Estimates from a network trained on simulations (not calculations).

ML-r²SCAN predicts that G-phase Hf6Ni16Si7 has an estimated band gap E_g of 0.00 eV.
ML-r2SCAN+rVV10 gives cubic TiN(100)/orthorhombic SrHfO3(010), fit 2 (remark: this method failed a lab check) a separation work of 2.51 J m⁻².
ML-r²SCAN predicts that the interface between Cd3Zr and amorphous ZrO2 (remark: a learned potential made the glass) has an unrelaxed W_ad of 1.48 J m⁻².
ML-r²SCAN gives CdBe on amorphous ZrO2 with 2 O/nm² between them (remark: a learned potential made the glass) an unrelaxed W_ad of 3.20 J m⁻².
ML-r2SCAN+rVV10 with HSE06 band edges predicts that the Heusler Co2FeGa(110)/hexagonal MoSe2(0001) interface (remark: this method failed a lab check) has an electron barrier height of 0.58 eV.
ML-r2SCAN+rVV10 gives a film of AgMg(110) on TiO2(001) (anatase structure) (remark: this method failed a lab check) an ideal work of separation (W_sep) of 1.40 J m⁻².
ML-r²SCAN predicts that a (30-32) slab of Hg3Ni2Sc3 (space group P-62m) has a surface energy per unit area of 1.24 J m⁻².
ML-r²SCAN predicts that AgBa2Pd4Rh3 (space group P-4m2) has a bulk modulus of 102 GPa.
ML-r²SCAN predicts that a (01-12) slab of BO2Rb (space group R-3c) has a surface energy per unit area of 0.31 J m⁻².
ML-r²SCAN predicts that beryllium in copper at 700 K has a GB segregation free energy of -0.40 eV.
ML-GGA-PBEsol predicts that In2Mg2Pd4Zn5 (space group P1) has a modulus of rigidity of 34.4 GPa.
ML-r2SCAN+rVV10 with HSE06 band edges gives the fcc Al(100)/cubic AlAs(110) interface (remark: this method failed a lab check) an electron barrier height of 0.78 eV.